Q: What does an ML model of a dielectric-dependent hybrid+SOC give for β-(In0.25Ga0.75)2O3/β-Al0.5In0.5GaO3, strained to β-Ga2O3 (010) (remark: this method failed a lab check)?
A: The hole barrier from the first layer into the second is -0.17 eV.

Q: What does ML-HSE06 give for Ba2SrLa3Ga9O21 [Cm]?
A: The predicted band gap is 5.01 eV.

Task: estimate the ML-r2SCAN result for GeSn [F-43m].
Answer: electronic permittivity by r2SCAN 19.8

Q: What does ML-r2SCAN give for MgZr2Rh2 [Immm]?
A: The shear modulus is 34.6 GPa.

Task: estimate the ML-r2SCAN result for Ca4GeAs [P-6m2].
Answer: bulk modulus 38.1 GPa

Task: estimate the ML-r2SCAN result for the (111) face of CoIrAl2 [Fm-3m].
Answer: work function 4.42 eV

Q: What does ML-r2SCAN+rVV10 give for 2L-GeTe (remark: this method failed a lab check)?
A: The work of separation is 0.343 J/m².

Task: estimate the ML-r2SCAN+rVV10 result for BaAl2O4(0001) (P6322) on Sn2S3(001) (Pnma) (remark: this method failed a lab check).
Answer: work of separation 0.63 J/m²

Q: What does ML-r2SCAN+rVV10 give for LiF(100) (Fm-3m) on SrTiO3(100) (Pm-3m) (remark: this method failed a lab check)?
A: The work of separation is 1.00 J/m².

Q: What does ML-r2SCAN give for amorphous Zr–W–Al (69 at.% Zr, 28 at.% W and 3 at.% Al) (remark: a learned potential made the glass; the modulus is about 15% above a fully relaxed glass's)?
A: The Young's modulus is 84 GPa.

Task: estimate the ML-r2SCAN result for a neutral Ga vacancy defect (Vac_Ga) in MgGa2Te4 [Pc] (Ga-rich).
Answer: defect formation energy 2.77 eV

Task: estimate the ML-r2SCAN on a learned potential's paths result for N vacancy (Vac_N) diffusion in Th3Cr3N [Fd-3m] (path: the easiest).
Answer: migration barrier 2.30 eV

Q: What does ML-r2SCAN+rVV10 give for monolayer WSi2N4 supported on NiSi2(111)?
A: The unrelaxed work of separation is 0.32 J/m².

Q: What does ML-r2SCAN give for the (001) face of URuIr2 [P4/mmm]?
A: The work function is 4.26 eV.

Task: estimate the ML-r2SCAN+rVV10 with HSE06 band edges result for C2/m Ni3Sn4(001) on Pnma TlF3(010) (remark: this method failed a lab check).
Answer: electron barrier -0.63 eV

Task: estimate the ML-r2SCAN result for NpV2Ir2WO12 [Pbcn].
Answer: shear modulus 90 GPa

Q: What does ML-r2SCAN+rVV10 give for Cs6Cd6Te11 [Pbam]?
A: The predicted band gap is 1.14 eV.

Task: estimate the ML-r2SCAN+rVV10 result for ordered Cd0.5Mg0.5I2 [I41cd] (temperature: 300).
Answer: mean lattice thermal conductivity with one isotope of each element at 300 K by the Boltzmann equation in r2SCAN 0.34 W/(m K)

Q: What does ML-r2SCAN give for PdPt3Ge2 [Pmc21]?
A: The shear modulus is 42.6 GPa.

Q: What does ML-r2SCAN give for the (010) face of Mg4Sn2NbAsO13 [Pmn21]?
A: The surface energy is 1.17 J/m².

Task: estimate the ML model of a dielectric-dependent hybrid+SOC result for BaSn0.5Ge0.5O3/LaAl0.5Sc0.5O3, strained to SrTiO3 (001) (remark: this method failed a lab check).
Answer: electron barrier from the first layer into the second 3.95 eV

Task: estimate the ML-r2SCAN+rVV10 result for GaBi3 [Pm-3m].
Answer: shear modulus 9.3 GPa

Task: estimate the ML-r2SCAN result for Sc5Co3SnW6 [P-3].
Answer: energy of formation -0.08 eV per atom

Task: estimate the ML-r2SCAN+rVV10 with HSE06 band edges result for Fm-3m Au(110) on P42/mnm CoF2(100) (remark: this method failed a lab check).
Answer: electron barrier 2.55 eV

Q: What does an ML model of a dielectric-dependent hybrid+SOC give for β-AlIn0.5Ga0.5O3/β-(Al0.75Ga0.25)2O3, strained to β-Al0.5Ga1.5O3 (001) (remark: this method failed a lab check)?
A: The electron barrier from the first layer into the second is 1.22 eV.

Q: What does ML-r2SCAN give for an amorphous SiO2/HfO2 gate stack with 50% B–50% Sm oxide dipole layer (remark: a learned potential made the glass; this method failed a lab check; the HfO2 is largely crystalline)?
A: The threshold shift is -0.336 V.

Task: estimate the ML-r2SCAN+rVV10 result for NaRbH2Cl4 [I422].
Answer: hole mass 2.79 m_e

Task: estimate the ML-r2SCAN result for Ag2Al2GeS6 [Cc].
Answer: shear modulus 19.4 GPa

Q: What does ML-r2SCAN+rVV10 give for CsPbCl3(100) (Pm-3m) on AgTaF6(102) (P42/mcm), coincidence cell 3 (remark: this method failed a lab check)?
A: The work of separation is 0.58 J/m².

Task: estimate the ML-r2SCAN result for ScRu2Ga [Fm-3m].
Answer: resistivity at 300 K 30.1 μΩ cm

Task: estimate the ML-r2SCAN+U result for Mg2NiTeO6 [Fm-3m].
Answer: hole mass 2.40 m_e

Task: estimate the ML-r2SCAN+U and HSE06 result for Rb2FeF4 [C2/m].
Answer: electronic permittivity 2.13